In3Ru on amorphous SiO2 by ML-r²SCAN (remark: a learned potential made the glass) → W_sep (unrelaxed) 0.06 J/m2
largely disordered IrLu/ZrO2 gate stack by ML-r²SCAN (remark: a learned potential made the glass) → W_sep (unrelaxed) 4.79 J/m2
Zr3Al on amorphous HfSiO4 with 2 O/nm² between them by ML-r²SCAN (remark: a learned potential made the glass) → W_sep (unrelaxed) 2.42 J/m2
HfY/Al2O3 gate stack by ML-r²SCAN (remark: a learned potential made the glass) → W_sep (unrelaxed) 3.72 J/m2
PdBe/ZrO2 gate stack by ML-r²SCAN (remark: a learned potential made the glass) → W_sep (unrelaxed) 2.32 J/m2
HfV/Al2O3 gate stack by ML-r²SCAN (remark: a learned potential made the glass) → W_sep (unrelaxed) 3.77 J/m2
crystalline Ta3NbC4/Al2O3 gate stack, interfacial oxygen 4.5 nm⁻² by ML-r²SCAN (remark: a learned potential made the glass) → W_sep (unrelaxed) 2.48 J/m2
W3La/SiO2 gate stack by ML-r²SCAN (remark: a learned potential made the glass) → W_sep (unrelaxed) 2.10 J/m2
largely disordered PtZr on amorphous SiO2 by ML-r²SCAN (remark: a learned potential made the glass) → W_sep (unrelaxed) 2.71 J/m2
Ti3Ni on amorphous ZrO2 by ML-r²SCAN (remark: a learned potential made the glass) → W_sep (unrelaxed) 4.27 J/m2
crystalline Mo3ScN4/ZrO2 gate stack by ML-r²SCAN (remark: a learned potential made the glass) → W_sep (unrelaxed) 2.30 J/m2
crystalline MgVC2 on amorphous HfSiO4 by ML-r²SCAN (remark: a learned potential made the glass) → W_sep (unrelaxed) 2.08 J/m2
Zr3Mg/HfO2 gate stack by ML-r²SCAN (remark: a learned potential made the glass) → W_sep (unrelaxed) 2.73 J/m2
Tl3In/HfO2 gate stack, interfacial oxygen 7 nm⁻² by ML-r²SCAN (remark: a learned potential made the glass) → W_sep (unrelaxed) 2.76 J/m2
IrCd on amorphous Al2O3 by ML-r²SCAN (remark: a learned potential made the glass) → W_sep (unrelaxed) 0.77 J/m2
largely disordered IrV/HfO2 gate stack, interfacial oxygen 4.5 nm⁻² by ML-r²SCAN (remark: a learned potential made the glass) → W_sep (unrelaxed) 3.57 J/m2